Surrogate-model predictions

With surrogate r2SCAN+rVV10, we obtain for a CeO2(110)/MgO(100) stack a work of separation of 0.76 J/m².